Surrogate-model predictions

At the ML-r2SCAN+rVV10 level, IrO2 (101)/MgO2H2 (0001) (remark: this method failed a lab check: work of separation) shows a work of separation per unit area of 0.5 J m-2.